Source of all values: a machine-learned model estimating the named method's output, not calculations or measurements. Some random noise has been added.

With exchange and correlation described by ML-predicted r2SCAN+rVV10, the work of separation (relaxed, with the impurity staying on whichever surface gives the lower energy) for Cr(110) on WB(112) (α-MoB structure) with H impurities at 9.1e14 cm⁻² between them (remark: this method has passed no lab check, and failed one on pairs that react) is 3.2 J/m2.
In the case of TiN(001) (rock salt structure) covered first with O at an areal density of 13.1 nm^-2 and then with Fe(110) (remark: not checked against measurements), the relaxed separation energy per unit area from ML-predicted r2SCAN is 1.7 J/m2.
According to ML-predicted r2SCAN+rVV10, the work of separation for Au(111)/FeSi-type CoSi(110) with Ti at a dose of 2.5e14 cm^-2 between film and substrate (remark: this method has passed no lab check, and failed one on pairs that react) equals 2.57 J/m².
The value we adopt for the ML-predicted r2SCAN relaxed interfacial work of separation of the La(111)/Hf-ended aluminium diboride-type HfB2(0001) junction incorporating an amount of S equivalent to 1.33 ML (remark: not checked against measurements) is about 1.68 J/m².
For the relaxed adhesion energy (work per area to split the interface, minimized over which surface keeps the impurity) for the Pt(111)/α-cristobalite-type SiO2(101) interface after the addition of 4.9 O atoms per square nanometre (remark: this method failed a lab check: a work of adhesion's change between two substrates), the ML-predicted r2SCAN+rVV10 value is 0.3 J/m².
System: Sc(0001) on VB(111) (CrB structure) with F at an areal density of 5.7 nm^-2 between them (remark: not checked against measurements); functional: ML-predicted r2SCAN; work of separation: about 2.49 J/m².
If you need the relaxed separation energy per unit area for the In(101)-on-Ta-ended TaN(0001) (tungsten carbide structure) interface carrying 4.5e14 S atoms per square centimetre (remark: this method has passed no lab check, and failed one on pairs that react), ML-predicted r2SCAN+rVV10 gives 1.5 J/m2.
Question: For Cu3Au(111) on SrO(001) (rock salt structure) with 2.3e14 F atoms per square centimetre trapped beneath the film (remark: not checked against measurements), what is the separation energy per unit area (after relaxation, impurity kept on the side that minimizes the energy) in ML-predicted r2SCAN? Answer: 0.52 J/m².
